# Surrogate-model predictions for known or invented materials (not simulated directly)

[ML-r2SCAN] Sc₄As (P4̄2₁c, No. 114): electrical resistivity at 300 K = 212 μΩ-cm
[ML-r2SCAN] Mn₃Fe(1 1 2) (P4̄m2, No. 115): surface energy per unit area = 1.90 J/m²
[ML-r2SCAN] Co (cobalt) (Im3̄m, No. 229), isolated Ir impurity: heat of solution ΔH_sol from the pure element = 0.26 eV
[ML-r2SCAN] carbon in palladium at 850 K: free energy of grain boundary segregation = -0.21 eV
[ML-r2SCAN] Tc₆GeRu₂Au(213̄4) (R3̄m, No. 166): E_vac − EF = 4.61 eV
[ML-r²SCAN+rVV10 with HSE06 band edges] KNdTe₂(101̄4) (R3̄m) contacted by palladium(100) (Fm3̄m) (remark: this method failed a lab check; 4f levels left out): n-SBH = 0.64 eV
[ML-r²SCAN+rVV10] Ga2ThBr8 (P-31c): predicted band gap Eg = 3.22 eV
[ML-r²SCAN+U on a learned potential's paths] Ge2ON2 (C2/c), O migration by the vacancy mechanism, charge: -2, path: the easiest: migration energy = 1.56 eV
[ML-r²SCAN+rVV10] monolayer WSi2N4 on Ti2CCl2: unrelaxed work of separation W_sep = 0.29 J/m²
[ML-r2SCAN] Ni₃La₂TiSi₃O₁₃F₂ (P1̄, No. 2): electron effective mass m* = 20.9 m_e
[ML-r2SCAN] ZrSi₃ in contact with amorphous alumina (remark: a learned potential made the glass; this method failed a lab check): gate electrode EWF = 4.05 eV
[ML-HSE06] SnAs₂O₆ (P3̄1m, No. 162), neutral O vacancy defect (VO), at the O-rich extreme: defect formation energy = 3.05 eV
[ML-r²SCAN+rVV10] molybdenum(110)–monazite-type lanthanum phosphate (001) interface (remark: this method failed a lab check): W_sep = 1.14 J/m²
[ML-r2SCAN] Ag₅SbS₆(1 1 0) (C2/m, No. 12): E_vac − EF = 5.45 eV
[an ML model of a dielectric-dependent hybrid + spin-orbit coupling] PbTiO3/K0.5Ag0.5TaO3 on YAl0.25Lu0.75O3(001) (remark: this method failed a lab check): Ec(second layer) - Ec(first layer) = 0.33 eV
[ML-r²SCAN+rVV10] Ba₃CdHgH₄S₅O₂ (P1̄, No. 2): ΔHf = -1.46 eV atom⁻¹
[ML-r²SCAN with hybrid band edges] amorphous La₀.₅Be₀.₅O₁.₅N₀.₁₇ on top of 4H-SiC (remark: a learned potential made the glass; this method failed a lab check): conduction band offset (CBO, the insulator minus the semiconductor) = 0.60 eV
[ML-r²SCAN+D4] Bi₂OTe₂(1 0 0) (C2/m, No. 12): valence band maximum below the vacuum level = 5.03 eV
[ML-r²SCAN+rVV10 with HSE06 band edges] vanadium(110)–berlinite-type aluminum phosphate (101̄2) interface: n-SBH = 2.77 eV
[ML-r²SCAN+rVV10] P42/mnm MgSb2O6(001) on R-3 Zn2SiO4(11-20) (remark: this method failed a lab check): W_sep = 1.78 J/m²
[ML-r²SCAN+U] Ca₈Fe₅In₃O₂₀ (P1, No. 1): mh = 2.05 m_e
[ML-r²SCAN+rVV10] amorphous As37Zn34Sn21Ga8 oxide (remark: a learned potential made the glass): modulus of elasticity in tension = 85 GPa
[ML-r²SCAN+rVV10] BaCaAg2As2 (P-3m1): ΔHf = -0.90 eV atom⁻¹
[ML-r2SCAN] Ti₄V₄Si₃W(21̄1̄3) (R3̄, No. 148): E_vac − EF = 4.06 eV
[ML-r2SCAN] TlIn₅S₇ (P2₁2₁2₁, No. 19): electron effective mass m* = 0.52 m_e
[ML-r2SCAN] PtHfO₄(1 0 1) (Imma, No. 74): surface energy per unit area = 1.28 J/m²
[ML-r²SCAN with hybrid band edges] amorphous La₀.₇Sc₀.₃O₁.₅ on top of gallium nitride (remark: a learned potential made the glass; this method failed a lab check): conduction band offset (CBO, the insulator minus the semiconductor) = 1.74 eV
[ML-r2SCAN] Cr₄C₃ (P3̄m1, No. 164): ΔHf = 0.08 eV atom⁻¹
[ML-r²SCAN+rVV10] amorphous In35Sn34Ge27Al4 oxide (remark: a learned potential made the glass): mass density ρm = 6.03 g cm⁻³
[ML-r²SCAN+rVV10] tantalum aluminum oxynitride glass (Ta₀.₉₃Al₀.₀₇O₁.₅₆₃N₀.₅₇₈) (remark: a learned potential made the glass): mass density ρm = 8.15 g cm⁻³
[ML-r²SCAN+D3] amorphous Ga18S66Se16 (remark: a learned potential made the glass): formation energy = -0.19 eV atom⁻¹
[ML-r²SCAN with HSE06 band edges] SnTe₃O₈ (Ia3̄, No. 206), native O interstitial (Oᵢ) (remark: further charges may be stable): (0/+) donor level above the valence band = 1.40 eV